Estimates, from a fitted model

Each compound, then its ML-estimated indentation hardness [GPa]
NbTiSc (Im-3m): 2.35
Pt5Te4: 3.95
Ge3B28: 28.8
Co2Si4Mo: 10.9
Zn0.98Fe0.02F2 (P4_2/mnm): 2.93
Mg2MnAl3O8: 12.0
Cr0.48V2.52Ga (Pm-3n): 7.5
Y3Si2: 5.8
Tl3S4: 0.52
Zr0.985Sc0.03Te2: 1.22
BaGdAgS3: 2.20
CrMnNCoNi: 6.2
TaNbVMo: 4.76
PrTaO4 (C2/c): 6.2
Co3B4: 15.9
Y4Rh13C4 (Cmmm): 4.44
Zr4C5: 21.3
SrLaLiS3 (Pnma): 2.59
SrNdTlS3 (Pnma): 1.88
YbB2C2 (P4/mbm): 8.4
VHSe2: 3.46
Ta0.99Nb0.01: 1.00
EuFe1.98Ru0.02P2: 5.3
Eu2Hf3Sn2Te9O31: 5.4